formula; space group; functional; remark; result
Co-Ni compound CoNi; P-6m2; ML-PBEsol; -; room-temperature resistivity 2.4 μΩ·cm
Sb(0001) (R-3m) on a CuCrO2(1-102) (R-3m) substrate; -; ML-r2SCAN+rVV10 with HSE06 band edges; this method failed a lab check; n-type barrier height 1.8 eV
amorphous Bi68Ti15Pb11Al6 oxide; -; ML-r2SCAN+rVV10; a learned potential made the glass; energy of formation -1.8 eV atom⁻¹
melt-quenched amorphous GeO2-TiO2 (molar ratio 72:28); -; ML-r2SCAN+rVV10; a learned potential made the glass; energy of formation -2.1 eV atom⁻¹